# Estimates from a network trained on simulations for known or invented materials (not first-principles results)

Q: What does ML-r2SCAN give for Eu2SnO4(CO3) (space group P-1)?
A: The hole mass is 6.7 m_e.

Q: What does ML-r2SCAN with hybrid band edges give for amorphous Y0.6Nb0.4O1.9 on Si3Ge (remark: a learned potential made the glass; this method failed a lab check)?
A: The electron barrier is 1.08 eV.

Q: What does ML-r2SCAN+rVV10 give for ordered In1.875Ga0.125O3 (space group R-3)?
A: The bulk modulus is 180 GPa.

Q: What does ML-DD-RSH-CAM give for a H interstitial in YPdSb (space group F-43m) (remark: further charges may be stable)?
A: The transition level above valence band (0/-1) is 0.05 eV.

Task: estimate the ML-r2SCAN+U and HSE06 result for MnNbCrCdO6 (space group P21/c).
Answer: electronic permittivity 5.22

Q: What does ML-r2SCAN+D3 give for glassy GaTeSe (atomic ratio Ga:Te:Se = 21:66:13) (remark: a learned potential made the glass)?
A: The estimated gap without tail states is 0.99 eV.

Task: estimate the ML-r2SCAN with HSE06 band edges result for a H substitutional on O in BaO (space group P63/mmc) (optimal growth conditions for forming the defect) (remark: further charges may be stable).
Answer: formation energy with Fermi level in mid gap -0.11 eV

Task: estimate the ML-r2SCAN result for glassy SiCOH (atomic ratio Si:C:O:H = 76:17:3:4, ρ = 2.171 g/cm³) (remark: a learned potential made the glass).
Answer: static dielectric constant 15.3